In place of calculations or measurements, all entries below give a machine-learned model's estimate of what the named method would yield. Some random noise has been added.

As for one Br atom in place of a host Ge atom with the Pt_i defect as its nearest neighbour in SiGe, ordered as zinc blende (the real alloy is random), the binding energy (drop in energy from two distant neutral defects to one neutral pair) with ML-estimated HSE06 comes out at 2.5 eV.
Modelling the first-neighbour pair formed by a single Cr atom replacing Ge and a single O atom replacing Si in SiGe with ML-estimated HSE06, one finds that the neutral binding energy (referenced to the two isolated neutral defects, positive if pairing is favoured) is 2.9 eV.
In ML-estimated r2SCAN+rVV10, the separation energy per unit area (after relaxation, impurity kept on the side that minimizes the energy) associated with the Be(0001)/rock salt-type KBr(110) interface with 3.9e14 S atoms per square centimetre (remark: this method failed a lab check: a work of adhesion's change between two substrates) is 0.3 J/m2.
The entry for C at an interstitial site at the plane of contact between Pd5In3 and Si(111) (remark: an idealized interface) records the ML-estimated r2SCAN segregation energy (final minus initial energy as the dopant leaves the semiconductor interior for the best interface site) as -2.0 eV.
Density functional theory with ML-estimated r2SCAN+rVV10 puts the relaxed work of separation (impurity left on the energetically preferred surface) for Sr(111)/W2B(101) (CuAl2 structure) with 1.1e15 atoms/cm² of Mn between film and substrate (remark: this method has passed no lab check, and failed one on pairs that react) at 2.8 J/m².
We consider the centre in monolayer WSe2 resulting from the capture of an extra Ni atom on the monolayer by a vacancy left by a missing W atom (remark: all defects neutral), for which the ML-estimated HSE06 pairwise binding energy is 3.8 eV.
The dopant segregation energy that ML-estimated r2SCAN assigns to the Pt2Ge/Ge(001) heterointerface hosting the Zn-on-Ge substitution (remark: an idealized interface) is about -1.20 eV.
